Estimated by a model fitted to DFT

| crystal | symmetry | case | functional | remark | result |
|---|---|---|---|---|---|
| low quartz (silica) | - | vanadium interstitial paired with a vacancy on the silicon sublattice | estimated hybrid DFT (HSE06) | shallow levels aren't counted | (+1/0) thermodynamic transition level above the valence band edge 3.95 eV |
| BN | F-43m | first-neighbour pair formed by the N monovacancy and Ni at an interstitial site | ML-estimated HSE06 | shallow levels aren't counted | +2/+1 level, VBM-referenced 1.63 eV |
| alpha-Al2O3 | R-3c | nearest-neighbor pair of an extra, interstitial H atom and B substituting for Al | ML-HSE06 | shallow levels aren't counted | energy of the -1/-3 transition above the valence band top 7.7 eV |
| 4H-SiC | - | complex of a F interstitial and a Na_i interstitial | surrogate HSE06 | shallow levels aren't counted | (+2/0) level measured from the valence band maximum 0.57 eV |